Neural-network predictions for materials that may not exist (not first-principles results).

| Formula | Space group | Method | Heat of formation [eV atom⁻¹] |
|---|---|---|---|
| MnAl4Ge7N8O2 | P-1 | ML-r2SCAN | -0.9 |
| manganese aluminum (MnAl) | P4/mmm | ML-revTPSS | -0.2 |
| Ti2Pt3O10 | P321 | ML-r2SCAN | -1.7 |
| Hg₂Zn₃S₅ | P2₁ | ML-HSE06 | -0.7 |
| Ti₂RbN₃ | I4/mmm | ML-r2SCANh | -1.4 |
| Zn₆MnCl₁₅ | Im3̄m | ML-r2SCAN+rVV10 | -1.3 |
| BeKP | P6₃/mmc | ML-r2SCAN | -0.6 |
| V35Cr4Cu3S12 | Imm2 | ML-r2SCAN | -0.6 |